Task: estimate the ML-DFT-r2SCAN result for a (112)-oriented tetragonal ZnCaBr<sub>4</sub> surface in I4<sub>1</sub>/a, No. 88 (from the bulk band edges).
Answer: E<sub>vac</sub> − E<sub>VBM</sub> 7.42 eV